{"formula": "YAgS2", "sg": "R-3m", "xc": "ML-r2SCAN+rVV10, quasi-harmonic to first order", "r2SCAN-calculated average linear thermal expansivity at T = 300 K [ppm/°C]": 10.4}
{"formula": "Ta3B4/α-Ga2O3(0001)", "xc": "ML-r2SCAN with HSE06 band edges", "remark": "this method failed a lab check", "electron barrier height [eV]": 0.41}
{"formula": "film of R-3m YOF(01-12) on Fm-3m Cs2GeF6(111)", "xc": "ML-r2SCAN+rVV10", "remark": "this method failed a lab check", "work of separation [J/m^2]": 0.36}
{"formula": "Na2Li14Sn3TeO16", "sg": "P1", "xc": "ML-r2SCAN", "electron effective mass [m_e]": 1.04}
{"formula": "Na4BeP2(10-11) slab", "sg": "R-3m", "xc": "ML-r2SCAN+rVV10", "surface formation energy [J/m^2]": 0.43}
{"formula": "LaOBr(001) (matlockite structure)–Zn(0001) interface", "xc": "ML-r2SCAN+rVV10 with HSE06 band edges", "electron barrier height [eV]": 1.53}
{"formula": "LaPO4(010) (monazite structure)–CuAu(101) interface", "xc": "ML-r2SCAN+rVV10 with HSE06 band edges", "electron barrier height [eV]": 3.97}
{"formula": "RhTiSbO6(100) slab", "sg": "P42nm", "xc": "ML-r2SCAN", "surface formation energy [J/m^2]": 1.47}
{"formula": "DyUN2", "sg": "R-3m", "case": "pair of U_Dy and Dy_U antisite defects, charge: 0", "xc": "ML-r2SCAN", "formation energy of a close antisite pair [eV]": 0.69}
{"formula": "ZrGa2Al6", "sg": "C2/m", "xc": "ML-r2SCAN", "shear modulus of elasticity [GPa]": 42.0}
{"formula": "MnCuB2", "sg": "Pmn21", "xc": "ML-r2SCAN, quasi-harmonic to first order", "r2SCAN-calculated average linear thermal expansivity at T = 300 K [ppm/°C]": 10.5}
{"formula": "CaSnO3", "sg": "R-3", "case": "H in an interstitial position (H_i), in the growth limit that most favours this defect", "xc": "ML-r2SCAN with HSE06 band edges", "remark": "further charges may be stable", "formation energy (EF = Eg/2) [eV]": 0.24}
{"formula": "Pt4N3F(201) slab", "sg": "Cmmm", "xc": "ML-r2SCAN", "surface formation energy [J/m^2]": 0.77}
{"formula": "Ni3B/6H-SiC(0001)", "xc": "ML-r2SCAN with HSE06 band edges", "remark": "this method failed a lab check", "electron barrier height [eV]": 1.16}
{"formula": "LaOCl(001) (matlockite structure)–Sr(001) interface", "xc": "ML-r2SCAN+rVV10", "remark": "this method failed a lab check", "work of separation [J/m^2]": 0.36}
{"formula": "H dissolved in Cu at 800 K", "xc": "ML-r2SCAN", "grain boundary segregation free energy [eV]": -0.20}